Calculated results with some random noise added

With approximate DFT-HSE06, we obtain for Si on Hf's site next to Ti on Hf's site in HfO2 (Pca21) (remark: Si_Hf–Ti_Hf(-4) may not be converged) a pairing energy (n-type limit, E_F = E_c, isolated defects minus complex) of -0.04 eV.
Calculations on an Al_Ga-Hf_In pair in InGaZnO4 (P2/m) (alloy in an ordered configuration) with approximate DFT-HSE06 yield a pairing energy (p-type limit, E_F = E_v, isolated defects minus complex) of 0.2 eV.